Surrogate-model predictions

At the estimated r2SCAN+rVV10 level, cubic potassium auride oxide (100) on a trigonal barium antimonate (10-12) substrate shows a separation work of 1 J/m².

At the estimated r2SCAN+rVV10 level, Li(110) on MoC(10−10) (tungsten carbide structure) (remark: this method has passed no lab check, and failed one on pairs that react) shows an ideal work of separation (W$_{sep}$) of 2.97 J/m².

According to estimated r2SCAN+rVV10, monoclinic bismuth scandate (010) on a cubic silver bromide (110) substrate has a separation work of 0.77 J/m².

At the estimated r2SCAN+rVV10 level, P42/nmc Nb4O5(100) on Pm-3m VIr3(110) shows a separation work of 4.47 J/m².

At the estimated r2SCAN+rVV10 level, hafnium nitride (110) covered by Al$_{3}$Sc (111) (remark: this method has passed no lab check, and failed one on pairs that react) shows an ideal work of separation (W$_{sep}$) of 3.11 J/m².

According to estimated r2SCAN+rVV10, rhombohedral Bi$_{3}$Se$_{4}$ (0001) on a cubic nickel monoaluminide (110) substrate has a separation work of 1.16 J/m².

At the estimated r2SCAN+rVV10 level, rhombohedral nickel(II) sulfide (11-20) on a rhombohedral Ti$_{5}$Al$_{2}$C$_{3}$ (0001) substrate shows a separation work of 4.27 J/m².

At the estimated r2SCAN+rVV10 level, orthorhombic beryllium aluminate (100) on a tetragonal bismuth oxyselenide (112) substrate shows a separation work of 1.68 J/m².

According to estimated r2SCAN+rVV10, cubic potassium (100) on a triclinic HZO (001) [baddeleyite (001)] substrate (remark: this method failed a lab check: work of separation) has a separation work of 0.66 J/m².

According to estimated r2SCAN+rVV10, hexagonal Hf$_{5}$Al$_{3}$N (10-10) on a tetragonal magnesium germanium arsenide (110) substrate (remark: this method failed a lab check: work of separation) has a separation work of 2.17 J/m².

According to estimated r2SCAN+rVV10, Fm-3m Rh(111) on Cmcm KCuO2(110) (remark: this method failed a lab check: work of separation) has a separation work of 1.27 J/m².

At the estimated r2SCAN+rVV10 level, titanium disilicide (010) (Fddd) on a tetragonal Mg$_{2}$NF (100) substrate (remark: this method failed a lab check: work of separation) shows a separation work of 1.21 J/m².

According to estimated r2SCAN+rVV10, I41md NbAs(001) on Cmcm FeAl6(111) has a separation work of 3.9 J/m².

At the estimated r2SCAN+rVV10 level, hexagonal magnesium (10-10) on a hexagonal Ti$_{2}$InN (0001) substrate shows a separation work of 3.01 J/m².

At the estimated r2SCAN+rVV10 level, cubic potassium auride oxide (110) on a cubic zinc sulfide (110) substrate shows a separation work of 0.63 J/m².

According to estimated r2SCAN+rVV10, Pmn21 WTe2(001) on P21/m TaSe3(10-1) has a separation work of 0.26 J/m².